Approximate values from a learned model.

When Na2Li2Cr3FeO8 (P2_1/c) is calculated with ML-HSE06, the predicted band-gap energy is 3.5 eV.
When β-Al0.5In0.5GaO3/β-Al1.25Ga0.75O3 on β-Al0.5Ga1.5O3(−201) is calculated with an ML model of a dielectric-dependent hybrid + spin-orbit coupling (remark: this method failed a lab check), the valence band step from β-Al1.25Ga0.75O3 to β-Al0.5In0.5GaO3 is 0.8 eV.
We ran ML-r2SCAN on HfO2 covered by crystalline Ti3Sr (remark: a learned potential made the glass; this method failed a lab check) and found that its effective metal work function is 3.3 eV.
When CsRbGeSe3 (C2/m) is calculated with ML-HSE06, the predicted band-gap energy is 2.6 eV.
We ran ML-r²SCAN+U and PBEsol+U on strontium chromium tungsten oxide (Sr3Cr2WO9) (P6_3/mmc) and found that its optical dielectric constant is 5.8.
We ran ML-r2SCAN on ZrNi on Si(001), with segregated Te and found that its energy per unit interface area is 0.0 J m-2.
We ran ML-PBEsol on magnesium nickel silicide (MgNi2Si2) (I4/mmm) and found that its modulus of rigidity (G) is 39 GPa.
When CdIn4As4Se (I-4) is calculated with ML-r²SCAN+rVV10, the bulk modulus B_0 is 57 GPa.
We ran ML-HSE06 on Sr3As2S7 (I4/mmm) and found that its predicted band-gap energy is 0.0 eV.
We ran ML-HSE06 + spin-orbit coupling on MgS0.875Te0.125/In0.875Al0.125P on InAs0.875P0.125(001) (remark: this method failed a lab check) and found that its valence band step from In0.875Al0.125P to MgS0.875Te0.125 is -1.0 eV.
When a film of α-W (110) on CsBr (110) is calculated with ML-r²SCAN+rVV10 with HSE06 band edges (remark: this method failed a lab check), the φ_Bn is 1.8 eV.
We ran ML-r2SCAN on the (10-1) surface of NiRhGe2 (P21/m) and found that its E_surf is 1.6 J m-2.